Estimates from a network trained on simulations for possibly hypothetical materials (not calculations).

Calculations on LaY3Zn3B2O12 [No. 2] with ML-r²SCAN+U yield a m_e* of 0.55 m_e.